All results below come from a machine-learned surrogate that estimates what the named method would give; none is a calculation or measurement. Some random noise has been added.

Our ML-predicted HSE06 estimate of the overall binding energy for a cluster of one Zn and two Mg substituted next to a vacancy in Ge (remark: all defects neutral) is about 3.3 eV.
The ML-predicted r2SCAN number for the relaxed separation work (lower of the values for leaving the impurity on the film or on the substrate) of an overlayer of Ag(111) on Si-ended V3Si(111) (A15 structure) with a sheet density of 1.1e15 Cl atoms per cm² at the buried interface (remark: not checked against measurements) is 0.2 J/m².
According to ML-predicted r2SCAN+rVV10, the work of separation for Ag(111) deposited over 8.5 atoms/nm² of S on ZrO2(001) (tetragonal zirconia structure) (remark: this method failed a lab check: a work of adhesion's change between two substrates) equals 0.4 J/m2.
We consider F at an interstitial site with Al occupying one Ge site as its nearest neighbour in germanium, for which the ML-predicted HSE06 pair dissociation energy (energy needed to split the neutral pair into isolated neutral defects) is 1.29 eV.
The table lists the ML-predicted HSE06 pair binding energy (energy of the isolated neutral defects minus that of the neutral pair) for Re on the Sn sublattice and C at an interstitial site side by side in SnO2 (P42/mnm) as 1.1 eV.
Next is La(111) on W-ended WC(0001) (tungsten carbide structure) with 9.1 atoms/nm² of B between them (remark: this method has passed no lab check, and failed one on pairs that react), where ML-predicted r2SCAN+rVV10 puts the work of separation after relaxation at 3.8 J/m².
